amorphous As20Se44S36 (at.%) | ML-r2SCAN+D3 (remark: a learned potential made the glass) | energy of formation per atom: 0.04 eV atom⁻¹